Estimated by a model fitted to DFT

Crystal & Functional & Remark & Result \\
\hline
Y2Si2O7(110) (thortveitite structure)/RuAl(110) interface & estimated r2SCAN+rVV10 & this method failed a lab check: a work of adhesion's change between two substrates & reversible work per unit area to separate the interface into two free surfaces 1.1 J/m² \\
BaZnOS(010) (Cmcm) grown on BaTiO3(100) (P4mm) & estimated r2SCAN+rVV10 & - & work per unit area to separate the interface into two free surfaces 0.6 J/m² \\
Nb(110) (Im-3m) grown on ThSe(100) (Fm-3m) & estimated r2SCAN+rVV10 & - & work per unit area to separate the interface into two free surfaces 2.2 J/m² \\
Fd-3m YIr2(100) on C2/m CoGe(001) & estimated r2SCAN+rVV10 & - & work per unit area to separate the interface into two free surfaces 3.6 J/m² \\
YSi2(001) (I41/amd) grown on ZrGe2(010) (Cmcm) & estimated r2SCAN+rVV10 & - & work per unit area to separate the interface into two free surfaces 2.9 J/m² \\
AuSn(0001) (P63/mmc) grown on KAs(010) (P212121) & estimated r2SCAN+rVV10 & this method failed a lab check: work of separation & work per unit area to separate the interface into two free surfaces 0.8 J/m² \\
Ag3PO4(110) (P-43n) grown on ZnAl2O4(110) (Fd-3m) & estimated r2SCAN+rVV10 & - & work per unit area to separate the interface into two free surfaces 1.4 J/m² \\
Im-3m Ta(110) on P-3m1 CaMg2N2(10-11) & estimated r2SCAN+rVV10 & this method failed a lab check: work of separation & work per unit area to separate the interface into two free surfaces 1.5 J/m² \\
Ni(110) (Fm-3m) grown on Zr2Ni(101) (I4/mcm) & estimated r2SCAN+rVV10 & - & work per unit area to separate the interface into two free surfaces 4.5 J/m² \\
Cr(100) (Im-3m) grown on Sr2Si(001) (Pnma) & estimated r2SCAN+rVV10 & this method failed a lab check: work of separation & work per unit area to separate the interface into two free surfaces 1.4 J/m² \\
TiO(001) (C2/m) grown on PdHg(101) (P4/mmm) & estimated r2SCAN+rVV10 & - & work per unit area to separate the interface into two free surfaces 2.1 J/m² \\
Ta2Si(211) (I4/mcm) grown on BeO(11-20) (P63mc) & estimated r2SCAN+rVV10 & this method failed a lab check: work of separation & work per unit area to separate the interface into two free surfaces 0.8 J/m² \\